Task: estimate the ML-r²SCAN+rVV10 with HSE06 band edges result for Co2MnSi(110) on a BeSiN2(010) substrate, fit 2 (remark: this method failed a lab check).
Answer: Schottky barrier Φ_n 3.46 eV

Task: estimate the ML-r2SCAN result for a (102) slab of Mg2BaAs2 [Pnma].
Answer: γ_surf 0.65 J m⁻²